{"formula": "a-SiO2/a-HfO2 (oxide layer: 50% Ag + 50% Sr)", "xc": "ML-DFT-r2SCAN", "remark": "a learned potential made the glass; this method failed a lab check; the HfO2 is largely crystalline", "shift in threshold voltage [V]": -1.169}
{"formula": "In0.25Ga0.75As0.75Sb0.25/Al0.125Ga0.875As0.4375Sb0.5625, coherently strained to (001)-oriented InP", "xc": "ML-HSE06 + spin-orbit coupling", "remark": "this method failed a lab check", "conduction band offset ΔEc (positive if lower in In0.25Ga0.75As0.75Sb0.25) [eV]": 0.45}
{"formula": "Al3Sc(111) bonded to rock salt-type SrO(001)", "xc": "ML-r2SCAN+rVV10", "remark": "this method failed a lab check", "reversible work per unit area to separate the interface into two free surfaces [J/m²]": 0.93}
{"formula": "BiNaTe2", "sg": "Fd-3m, No. 227", "case": "temperature: 300", "xc": "ML-r2SCAN+rVV10", "direction-averaged phonon thermal conductivity of the isotopically pure crystal at 300 K from the Boltzmann transport equation with r2SCAN [W/(m K)]": 1.08}
{"formula": "(02-21) TiAlLaCdO6 surface", "sg": "R3, No. 146", "xc": "ML-DFT-r2SCAN", "γ_surf [J/m²]": 1.38}
{"formula": "amorphous Si42Zr31Na14Te13 oxide", "xc": "ML-r2SCAN with HSE06's shift", "remark": "a learned potential made the glass; this method failed a lab check", "predicted Tauc optical gap [eV]": 4.80}
{"formula": "Al3Sc(111) bonded to Mg-terminated cubic perovskite-type KMgF3(001)", "xc": "ML-r2SCAN+rVV10 with HSE06 band edges", "Schottky barrier height for electrons [eV]": 3.83}
{"formula": "CdAg2GeS4", "sg": "Pc, No. 7", "case": "point defect Cd_Ag", "xc": "ML-r2SCAN+rVV10 with HSE06 band edges", "remark": "further charges may be stable", "(0/−) CTL above the VBM [eV]": 2.09}
{"formula": "Rh3MnZr8Se2", "sg": "R3m, No. 160", "xc": "ML-DFT-r2SCAN", "bulk modulus B [GPa]": 123}
{"formula": "Au2Na4As12Ge9", "sg": "P42/mmc, No. 131", "xc": "ML-DFT-HSE06", "predicted energy band gap [eV]": 0.86}
{"formula": "YMgGaIn", "sg": "F-43m", "xc": "ML-DFT-r2SCAN", "elastic shear modulus [GPa]": 32.7}
{"formula": "Ti14Zn3Ni15Po", "sg": "P4/mmm", "xc": "ML-DFT-r2SCAN", "predicted energy band gap [eV]": 0.00}
{"formula": "P5H6Br2OS", "sg": "P21/c, No. 14", "xc": "ML-r2SCAN+rVV10", "effective mass of holes [m₀]": 3.03}
{"formula": "gadolinium pyrosilicate (Gd2Si2O7)", "sg": "P41212, No. 92", "case": "(201)-oriented surface", "xc": "ML-DFT-r2SCAN", "γ_surf [J/m²]": 1.24}
{"formula": "amorphous Hf1O1.22N0.52 on GaN", "xc": "ML-r2SCAN with hybrid band edges", "remark": "a learned potential made the glass; this method failed a lab check", "conduction band offset (barrier for electrons) [eV]": 1.09}
{"formula": "(10-10) Rh2Rb3I9 surface", "sg": "P63/m, No. 176", "xc": "ML-r2SCAN+D4", "γ_surf [J/m²]": 0.15}